MgTi4N5 (10-1) (space group C2/m, No. 12) by an ML model of the study of adsorption in HSE06+D4 (starting from r2SCAN's structures) => E_ads(H) from HSE06+D4 0.1 eV
Ba2Sr3Ge4 (space group P21/c, No. 14), diffusion of interstitial Ge, path: the easiest by ML-r2SCAN on a learned potential's paths => migration energy barrier 0.7 eV
interface of InxAl1−xAs (x = 0.3125) with AlxGa1−xAs (x = 0.75), (001) orientation, at the in-plane lattice constant of GaP by ML-HSE06 + SOC (remark: this method failed a lab check) => conduction-band offset (Al0.75Ga0.25As minus In0.3125Al0.6875As) 0.1 eV
film of Al3Ru on amorphous SiO2 by ML-DFT-r2SCAN (remark: a learned potential made the glass) => unrelaxed Wad 0.8 J/m²
Y16SiTe2Rh3Se7 (space group I4/mmm, No. 139) by ML-r2SCAN+rVV10 => elastic shear modulus 40 GPa
Mo2Be3In (11-21) (space group P63/mmc, No. 194) by ML-DFT-r2SCAN => surface energy σ 2.1 J/m²
AlN(0001) contacted by ScPt by ML-DFT-r2SCAN => specific interfacial energy 1.6 J/m²
MgLa4Ru4 (space group I4/m, No. 87) by ML-DFT-r2SCAN => plasma energy 2.5 eV
LiLa2YTa2O8F4 (space group P2/c) by ML-r2SCANh => low-frequency dielectric constant 17
Co8RuS8 (space group P2/m, No. 10) by ML-DFT-r2SCAN (remark: without LO-TO splitting) => highest Γ-point phonon frequency 432 cm^-1
NiLaAsMoO6 (space group Pc) by ML-r2SCAN+U => hole effective mass mp* 6 m₀
Zn2Ge2AsP3 (space group C2, No. 5), Ni-for-Ge substitution (Ni(Ge)), in the growth limit that most favours this defect by ML-r2SCAN with HSE06 band edges (remark: further charges may be stable) => formation energy with the Fermi level at midgap 1.4 eV
Sc7Sn2B10N (space group P3m1, No. 156) by ML-DFT-r2SCAN => elastic shear modulus 132 GPa
Y2LuInAg4O8 (space group P1, No. 1) by ML-DFT-r2SCAN => low-frequency dielectric constant 11
Ra2LaCoO6 (space group C2/m, No. 12) by ML-DFT-HSE06 => estimated Eg 1.6 eV
4H-SiC(000-1) contacted by Au3In by ML-DFT-r2SCAN => specific interfacial energy 1.5 J/m²
In4VPd (space group C2/m, No. 12), neutral vanadium monovacancy (v(V)), under vanadium-rich conditions by ML-DFT-r2SCAN => E_f 0.7 eV
Si0.8125Ge0.1875/Si0.5Ge0.5 on Si0.875Ge0.125(001) by ML-HSE06 + SOC (remark: this method failed a lab check) => valence-band offset (Si0.8125Ge0.1875 minus Si0.5Ge0.5) -0.3 eV
Y7InP8O32 (space group I-4, No. 82) by ML-DFT-r2SCAN => estimated Eg 4.8 eV
Sr2GaRuO6 (space group C2/m, No. 12) by ML-DFT-HSE06 => estimated Eg 2.3 eV
hcp W, dilute Mg impurity by ML-DFT-r2SCAN => solution energy E_sol (elemental solute reference) 1.6 eV
In2MgPSe2F (100) (space group P21/m, No. 11) by ML-r2SCAN+rVV10 => surface energy σ 0.4 J/m²
CdS(000-1) contacted by Pt3Te4 by ML-r2SCAN with HSE06 band edges (remark: this method failed a lab check) => electron Schottky barrier 1.1 eV
a-Ge20As27Te53 by ML-r2SCAN+D3 (remark: a learned potential made the glass) => ΔE_form 0.1 eV/atom